According to ML-r2SCAN+rVV10 with HSE06 band edges, Cu3Al (021) deposited on rhombohedral BaTiO3 (11-20) (remark: this method failed a lab check) has an electron barrier height of 0.17 eV.

At the ML-r2SCAN+rVV10 level, the (10-10) surface of MgS (space group P63mc) shows an ionization energy of 6.64 eV.

According to ML-r2SCAN with HSE06's shift, melt-quenched amorphous Ge17Si25Sb18Te40 (remark: a learned potential made the glass; this method failed a lab check) has a predicted E_g (Tauc) of 0.61 eV.

According to ML-r2SCAN, the (010) facet of SrCoO2 (space group P2_1/c) (from the bulk band edges) has an ionization energy of 3.44 eV.

At the ML-r2SCAN level, the (010) facet of Cd4SbP3 (space group Pc) shows an E_surf of 0.53 J m-2.

According to ML-r2SCAN with HSE06's shift, melt-quenched amorphous 56Bi2O3·44La2O3 (remark: a learned potential made the glass; this method failed a lab check) has a predicted E_g (Tauc) of 3.21 eV.

According to ML-HSE06, BaHf(AsO4)2 (space group P1) has an ε_inf of 2.98.

At the ML-HSE06 level, the (001) surface of Be6O4(BO3)(NO3) (space group Pmmn) (from the bulk band edges) shows an ionization energy of 9.08 eV.

According to ML-r2SCAN, a neutral carbon vacancy in Sc2MgC4 (space group P2/m) (C-rich) has a defect formation energy of 1.28 eV.

According to ML-r2SCAN, CaLaScAu (space group I-4m2) has a bulk modulus of 42.3 GPa.

At the ML-r2SCAN with hybrid band edges level, a-Al0.6P0.4O1.63N0.18/MoTe2 monolayer (remark: a learned potential made the glass; this method failed a lab check) shows an electron tunneling barrier of 1.93 eV.

At the ML-r2SCAN level, Cr4Cd3Ni12N5 (space group Immm) shows an ω_p of 1.94 eV.